Q: What does ML-r2SCAN+rVV10 give for the (110) surface plane of SrTiPt (P4/nmm)?
A: The surface energy is 1.1 J/m2.

Q: What does ML-r2SCAN give for a neutral La-site vacancy in cubic LaScMg4 (F-43m) (La-rich)?
A: The defect formation energy is 2.1 eV.